Estimates, from a fitted model

# ML-estimated bulk modulus [GPa]; ML-estimated atomic volume Ω [Å^3]; ML-estimated Debye temperature θ_D [K]
orthorhombic Co3Bi2O6 [Pnnm, #58], 90 13.28 304
Ca2CuS3, 64 20.7 344
Cr2GeO4, 130 11.15 496
Ba6Mg7H26, 38 13.37 379
HfC0.8924Ge0.0776, 230 13.12 530
Co0.4Te2Rh0.6, 90 22.3 249
Mg3Al2Zr3O12, 160 10.84 653
Al2Nb3C, 200 14.75 455